Properties predicted by machine learning for real and hypothetical materials (not simulated directly)

At the ML-r2SCAN+rVV10 level, monolayer GeS on Mo(110) shows an unrelaxed work of adhesion of 4.21 J m-2.

According to ML-r2SCAN, ZnZr(GdO3)2 (R-3) has a static relative permittivity of 34.1.

According to ML-r2SCAN, the (30-1) surface of LuY3Te6 (P21/m) (from the bulk band edges) has a VBM depth below vacuum of 5.44 eV.

According to ML-r2SCAN, Ni2Ga3 deposited on BP(110) has an interface energy per unit area of 1.91 J m-2.

According to ML-HSE06 with spin–orbit coupling, In0.8125Ga0.1875As/In0.6875Ga0.3125As0.5Sb0.5 on InP(001) (remark: this method failed a lab check) has a valence-band offset (In0.8125Ga0.1875As minus In0.6875Ga0.3125As0.5Sb0.5) of -0.54 eV.

According to ML-r2SCAN, RuIrAu (Imm2) has a plasma frequency ωp of 6.18 eV.

At the ML-r2SCAN with HSE06 band edges level, Zn_Zr in Pb2ZrPtO6 (R3m) (defect formation energy minimized over growth conditions) (remark: further charges may be stable) shows a formation energy ΔEf with the Fermi level at the center of the bandgap of -0.43 eV.

At the ML-r2SCAN level, Rb16W7O29 (P32) shows a modulus of elasticity in shear of 8.3 GPa.